Approximate values from a learned model for possibly hypothetical materials (not first-principles results)

Calculations on cubic Ag2MoO4 (111) on a cubic GaAs (100) substrate with ML-r²SCAN+rVV10 with HSE06 band edges yield a valence offset (film less substrate) of -1.7 eV.
Calculations on Fm-3m Al(100) on Fm-3m CsF(100), fit 2 with ML-r²SCAN+rVV10 (remark: this method failed a lab check) yield a work of separation of 0.3 J/m².
Calculations on Ca2SeCl2 (P-3m1) with ML-r²SCAN+rVV10 yield a hole mass of 1.4 m_e.
With ML-r²SCAN+rVV10, we obtain for the (001) YAlOS2 surface (P4/nmm) an ionization energy of 6.3 eV.
Calculations on TaNb8Ru8C10 (Pn-3m) with ML-r2SCAN yield an estimated band gap of 0.0 eV.
With ML-r2SCAN, we obtain for a Pb3Ru/HfO2 gate stack, with 7 interfacial O atoms per nm² (remark: a learned potential made the glass; this method failed a lab check) an effective work function of 4.8 eV.
Calculations on RhFeF6 (R-3) with ML-r²SCAN and HSE06 yield an electronic permittivity of 3.1.
Calculations on crystalline MoZn on amorphous HfO2 with ML-r2SCAN (remark: a learned potential made the glass) yield a unrelaxed work of separation of 1.9 J/m².
With ML-r²SCAN+rVV10, we obtain for NaBeSiAgTe4 (Pmc21) a hole mass of 0.6 m_e.
With ML-r²SCAN+rVV10, we obtain for monolayer ZrSe3 in contact with Cu3Au (111) a unrelaxed work of separation of 1.3 J/m².
Calculations on Cr6RhGe (Pm-3) with ML-r2SCAN yield a shear modulus of 89 GPa.
With ML-r2SCAN, we obtain for Cu2HgGeTe2Se2 (C2/m) (remark: without LO-TO splitting) a highest zone-center phonon frequency of 247 cm-1.
With ML-r2SCAN, we obtain for a dilute Sc solute in Zr (P63/mmc) a heat of solution from its element of 0.0 eV.
With ML-r2SCAN, we obtain for SrY14Zr (P4/mmm) a formation energy of 0.1 eV/atom.
With ML-r2SCAN, we obtain for amorphous B79N21 oxynitride with 30% N (remark: a learned potential made the glass) a static dielectric constant of 5.1.
With ML-HSE06, we obtain for K2Ba14H46PdRu7 (P-1) an estimated band gap of 2.8 eV.
With ML-r²SCAN+rVV10 with HSE06 band edges, we obtain for cubic MnSe (100) on a tetragonal Sr2TiO4 (001) substrate a valence offset (film less substrate) of 2.9 eV.
With ML-r²SCAN on a learned potential's paths, we obtain for migration of the zinc vacancy in zinc zirconate (Pnma) (ion charge: 2, path: the easiest) a migration barrier of 1.7 eV.
With ML-r2SCAN, we obtain for a-B40P33Ta27 (remark: a learned potential made the glass) a formation energy of -0.2 eV/atom.
Calculations on YZrO2N (P-3m1) with ML-r2SCAN yield a hole mass of 1.2 m_e.
With ML-r2SCAN, we obtain for Mg2IrPd (Fm-3m) a formation energy of -0.5 eV/atom.
With ML-r²SCAN and HSE06, we obtain for Mo3SClF23 (I4mm) an electronic permittivity of 2.1.
Calculations on Be2Si3As5 (C2/m) with ML-r2SCAN yield a formation energy of -0.2 eV/atom.
Calculations on a-Te39Sb30Ti27Si4 with ML-r²SCAN+rVV10 (remark: a learned potential made the glass) yield a Young's modulus of 37 GPa.
With ML-r2SCAN, we obtain for the (001) HfSi2O6 surface (Pbcn) an ionization energy of 7.9 eV.
With ML-r²SCAN+U, we obtain for the (010) Sr5Mo2N10 surface (Cc) a surface energy of 0.9 J/m2.
Calculations on Cr on Sn's site in Sn(IO3)4 (P-1) with ML-r²SCAN+rVV10 with HSE06 band edges (remark: further charges may be stable) yield a transition level above valence band (0/-1) of 1.6 eV.
With ML-r2SCAN, we obtain for a Cr3Pd/SiO2 gate stack (remark: a learned potential made the glass; this method failed a lab check) an effective work function of 4.2 eV.
Calculations on CeHOCl (R-3m) with ML-HSE06+D3 yield an estimated band gap of 2.8 eV.
With ML-HSE06, we obtain for a-Al2O3-SiO2-Y2O3 (31.9 mol% SiO2 and 12.6 mol% Y2O3, balance Al2O3) (remark: a learned potential made the glass) an estimated gap with tail states of 5.4 eV.
With ML-r²SCAN+rVV10, we obtain for the orthorhombic BiVO4 (010)/orthorhombic GeSe (100) interface, coincidence cell 2 (remark: this method failed a lab check) a work of separation of 0.3 J/m².
Calculations on an Al3Cd/SiO2 gate stack with ML-r2SCAN (remark: a learned potential made the glass) yield a unrelaxed work of separation of 0.6 J/m².